Machine-learning estimates for real and hypothetical materials (not first-principles results).

When a Ho-on-Sr substitution in CaF₈Sr₃ (space group Pm3̄m, No. 221) is calculated with ML-r2SCAN with HSE06 band edges (remark: further charges may be stable; 4f levels left out), the transition level above valence band (+1/0) is 8.14 eV. We ran ML-r2SCAN+rVV10 on amorphous Zn40In36W24 oxide (remark: a learned potential made the glass) and found that its Young's modulus is 79 GPa. When the AlAsGaP (012) surface (space group I2₁2₁2₁, No. 24) is calculated with ML-r2SCAN, the surface energy is 0.95 J/m2. We ran ML-r2SCAN on AuBa₂Y₂ (space group C2/m, No. 12) and found that its bulk modulus is 20.9 GPa. We ran ML-r2SCAN on Ba₂Ge₂NiO₇ (space group P4̄2₁m, No. 113) and found that its hole mass is 16.6 m_e. We ran ML-r2SCAN, quasi-harmonic to first order on Au3Ni (space group Pm-3m) and found that its mean linear thermal expansion at 300 K by r2SCAN is 16.8 10⁻⁶/K. We ran ML-r2SCAN on largely disordered AuRu deposited on a-HfO₂ (remark: a learned potential made the glass; this method failed a lab check) and found that its effective work function is 4.87 eV. When the (10-10) surface of HgInGe2Te4 (space group R-3m) is calculated with ML-r2SCAN, the work function is 4.59 eV.